Estimates, from a fitted model

For each compound: ML-estimated high-frequency dielectric constant; ML-estimated Hill shear modulus [GPa]; ML-estimated highest phonon frequency [cm^-1]; ML-estimated volume per atom [Å³]; ML-estimated Debye temperature [kelvins]
CsTlO2 is 4.59, 24, 471, 18.92, 207
Na4SbF7 is 1.96, 16, 501, 14.13, 316
Sn0.1Ge0.9S2 is 5.1, 14, 440, 24.8, 239
ZnCo2SnSe4 is 10.9, 23, 261, 21.9, 224
YCoBi5O10 is 5.8, 36, 670, 15.17, 272
Fe0.9306Mg0.0094O is 6.9, 50, 403, 10.05, 453
BaIn2Ga2O7 is 3.69, 51, 744, 13.70, 387
LuAgSe2 is 7.4, 24, 185, 24.1, 192